ML-r2SCAN+rVV10 with HSE06 band edges predicts that P-3m1 TiSe2(0001) on Fm-3m SrCl2(111) (remark: this method failed a lab check) has an n-type SBH of 4.13 eV.